Learned estimates of DFT results for possibly hypothetical materials (not calculations):

With ML-r²SCAN, we obtain for Mg14InAs (P-6m2) (remark: probably metallic, and in good metals electrons carry most of the heat) a lower limit of lattice thermal conductivity of 0.77 W/mK.
With ML-r²SCAN, we obtain for rhombohedral Ba3LaRu8 (R3m) (remark: probably metallic, and in good metals electrons carry most of the heat) a lower limit of lattice thermal conductivity of 0.47 W/mK.
Calculations on tetragonal B2ReS5 (P4/n) with ML-r²SCAN yield a lower limit of lattice thermal conductivity of 0.71 W/mK.
With ML-r²SCAN, we obtain for tetragonal LiO4Tc (I4_1/a) a lower limit of lattice thermal conductivity of 0.82 W/mK.
Calculations on Ca3Fe3SbGe2O14 (Imm2) with ML-r²SCAN+U yield a lower limit of lattice thermal conductivity of 1.2 W/mK.
Calculations on tetragonal CaRhZr (P4/nmm) with ML-r²SCAN (remark: probably metallic, and in good metals electrons carry most of the heat) yield a lower limit of lattice thermal conductivity of 0.50 W/mK.
With ML-r²SCAN, we obtain for Sc3Ni2Cr2 (Cmmm) (remark: probably metallic, and in good metals electrons carry most of the heat) a lower limit of lattice thermal conductivity of 0.9 W/mK.
Calculations on orthorhombic HMn2O4 (Pmc2_1) with ML-r²SCAN+U yield a lower limit of lattice thermal conductivity of 2.0 W/mK.
Calculations on rhombohedral CoPt2V3 (R-3m) with ML-r²SCAN (remark: probably metallic, and in good metals electrons carry most of the heat) yield a lower limit of lattice thermal conductivity of 1.1 W/mK.
Calculations on hexagonal BSnW2 (P6_3/mmc) with ML-r²SCAN (remark: probably metallic, and in good metals electrons carry most of the heat) yield a lower limit of lattice thermal conductivity of 0.9 W/mK.
Calculations on orthorhombic Ge6Nb2Zr (C222) with ML-r²SCAN (remark: probably metallic, and in good metals electrons carry most of the heat) yield a lower limit of lattice thermal conductivity of 1.2 W/mK.
With ML-r²SCAN, we obtain for trigonal Fe2Li4Nb3 (P-3m1) (remark: probably metallic, and in good metals electrons carry most of the heat) a lower limit of lattice thermal conductivity of 0.9 W/mK.
With ML-r²SCAN, we obtain for rhombohedral Co3Te6Ti (R-3) (remark: probably metallic, and in good metals electrons carry most of the heat) a lower limit of lattice thermal conductivity of 0.58 W/mK.
Calculations on monoclinic C10H10Rb2O8Te2 (P2_1/c) with ML-r²SCAN+rVV10 yield a lower limit of lattice thermal conductivity of 0.71 W/mK.
With ML-r²SCAN, we obtain for Ta4Ni5V (P4/mmm) (remark: probably metallic, and in good metals electrons carry most of the heat) a lower limit of lattice thermal conductivity of 1.0 W/mK.
With ML-r²SCAN, we obtain for Ru7RhGe12 (P-4) (remark: probably metallic, and in good metals electrons carry most of the heat) a lower limit of lattice thermal conductivity of 1.1 W/mK.
With ML-r²SCAN, we obtain for orthorhombic InMg2Si (Amm2) (remark: probably metallic, and in good metals electrons carry most of the heat) a lower limit of lattice thermal conductivity of 0.74 W/mK.
With ML-r²SCAN, we obtain for orthorhombic Au2Bi2Gd4O3Sb2 (Pmmn) a lower limit of lattice thermal conductivity of 0.52 W/mK.
Calculations on cubic Nb3ScSe8 (F-43m) with ML-r²SCAN (remark: probably metallic, and in good metals electrons carry most of the heat) yield a lower limit of lattice thermal conductivity of 0.46 W/mK.
Calculations on monoclinic B5Fe7Mn2Nb3 (Pm) with ML-r²SCAN (remark: probably metallic, and in good metals electrons carry most of the heat) yield a lower limit of lattice thermal conductivity of 1.8 W/mK.
With ML-r²SCAN, we obtain for triclinic Al9Au4Mg3Nb4 (P1) (remark: probably metallic, and in good metals electrons carry most of the heat) a lower limit of lattice thermal conductivity of 1.0 W/mK.
Calculations on orthorhombic AsBa2PZn (Pmmn) with ML-r²SCAN+rVV10 yield a lower limit of lattice thermal conductivity of 0.46 W/mK.
Calculations on Ni8Rh2Ge (C2/m) with ML-r²SCAN (remark: probably metallic, and in good metals electrons carry most of the heat) yield a lower limit of lattice thermal conductivity of 1.3 W/mK.
Calculations on tetragonal BIr4Sc2Zn2 (I4/mmm) with ML-r²SCAN (remark: probably metallic, and in good metals electrons carry most of the heat) yield a lower limit of lattice thermal conductivity of 0.9 W/mK.
Calculations on tetragonal GdIr4Rh4 (P4_2/n) with ML-r²SCAN (remark: probably metallic, and in good metals electrons carry most of the heat) yield a lower limit of lattice thermal conductivity of 0.9 W/mK.
Calculations on orthorhombic Ge5Ir3La2 (Ibam) with ML-r²SCAN (remark: probably metallic, and in good metals electrons carry most of the heat) yield a lower limit of lattice thermal conductivity of 0.74 W/mK.
With ML-r²SCAN, we obtain for Ba5Rh2O10 (P63/mmc) (remark: probably metallic, and in good metals electrons carry most of the heat) a lower limit of lattice thermal conductivity of 0.81 W/mK.
Calculations on tetragonal Au2NiSc (I4/mmm) with ML-r²SCAN (remark: probably metallic, and in good metals electrons carry most of the heat) yield a lower limit of lattice thermal conductivity of 0.69 W/mK.
Calculations on monoclinic GaK3O8V2 (C2) with ML-r²SCAN yield a lower limit of lattice thermal conductivity of 0.83 W/mK.
Calculations on orthorhombic Al2Cl2O4Si (Pnma) with ML-r²SCAN yield a lower limit of lattice thermal conductivity of 1.7 W/mK.
With ML-r²SCAN, we obtain for triclinic LiMoN7Ti5 (P1) (remark: probably metallic, and in good metals electrons carry most of the heat) a lower limit of lattice thermal conductivity of 2.6 W/mK.
Calculations on Y2CuAuGa4 (Amm2) with ML-r²SCAN (remark: probably metallic, and in good metals electrons carry most of the heat) yield a lower limit of lattice thermal conductivity of 0.80 W/mK.